Every entry in this file is a machine-learned estimate of what the listed functional would return, not a calculated or measured result. Some random noise has been added.

In this work, the pair binding energy (energy of the isolated neutral defects minus that of the neutral pair) for the Ca-on-Sc substitution immediately neighbouring As on the O sublattice in Sc2O3 (Ia-3) at the ML-HSE06 level is 0.9 eV.
Modelling one N atom in place of a host O atom as a nearest neighbour of Sn on the Zr sublattice in zircon, ZrSiO4 with ML-HSE06, one finds that the pairing energy (isolated neutral defects minus neutral pair, positive if bound) is about 0.12 eV.
In the case of the product of interstitial Li falling into the V_O defect in LaAlO3, the neutral binding energy (referenced to the two isolated neutral defects, positive if pairing is favoured) from ML-HSE06 is 1.0 eV.
Q: What is the ML-HSE06 pair binding energy for the Bi-on-O substitution with a single Nb interstitial as its nearest neighbour in hafnon, HfSiO4 (remark: all defects neutral)? A: 4.7 eV.
ML-HSE06 predicts the binding energy (cost of moving the two defects far apart, all species neutral) for an extra O atom between lattice sites and interstitial Hf side by side in zinc-blende GaP to be 1.7 eV.
For the binding energy (drop in energy from two distant neutral defects to one neutral pair) of the Se-on-O substitution and vanadium at a site normally held by Ga side by side in crystalline InGaZnO4, with Ga and Zn ordered in rows, ML-HSE06 yields -0.7 eV.
The ML-HSE06 prediction for the binding energy (cost of moving the two defects far apart, all species neutral) of a pair of adjacent defects in Si3N4 comprising the N_i defect and Sb on the N sublattice is 0.7 eV.
If you need the pair binding energy for a defect pair in BN (F-43m) with substitutional Cl on the N site next to the Co_i defect (remark: all defects neutral), ML-HSE06 gives 0.8 eV.
For Cu occupying one Zn site adjacent to the Nb_i defect in ZnO, ML-HSE06 gives the binding energy (energy released when two neutral defects form a neutral pair) as 3.9 eV.
We report the ML-HSE06 complex binding energy (sum of the two neutral formation energies minus that of the neutral pair) for the Fe interstitial and the F interstitial side by side in anatase TiO2 as about 3.3 eV.
Going by ML-HSE06, the pair binding energy (energy of the isolated neutral defects minus that of the neutral pair) for a complex of one Te atom in place of a host P atom and the Nb_i defect at nearest-neighbour separation in zinc-blende InP should be -0.1 eV.
According to ML-HSE06, the neutral complex binding energy for substitutional Na on the Ti site as a nearest neighbour of the Cl-on-O substitution in anatase TiO2 equals 3.8 eV.
Evaluating the binding energy (neutral pair relative to its separate neutral parts, positive if bound) for a complex of an extra B atom between lattice sites and Au occupying one Zn site at nearest-neighbour separation in zinc-blende ZnSe with ML-HSE06 gives about 3.6 eV.
For bulk 2H-WSe2 with S substituting for Se sitting right next to substitutional S on the Se site, the neutral-pair binding energy at the ML-HSE06 level of theory is 0.2 eV.
We consider a pair of adjacent defects in rhombohedral LaAlO3 comprising interstitial vanadium and a single Fe interstitial (remark: all defects neutral), for which the ML-HSE06 pair binding energy is 1.5 eV.
